Q: What does ML-r²SCAN give for Y2IrSn6 (space group Cmmm, no. 65) (remark: probably metallic, and in good metals electrons carry most of the heat)?
A: The minimum lattice thermal conductivity is 0.55 W/(m K).

Task: estimate the ML-r²SCAN result for Y3Ir2Si7 (space group P3m1, no. 156).
Answer: reflectance (dip in reflectance) 48 %

Task: estimate the ML-r²SCAN result for Ca3Ru2Sb3 (space group Cmcm).
Answer: width of hyperbolic range 0.00 eV

Task: estimate the ML-r²SCAN result for Be2PbGeSb4 (space group Pc, no. 7).
Answer: mean longitudinal polar phonon 22 meV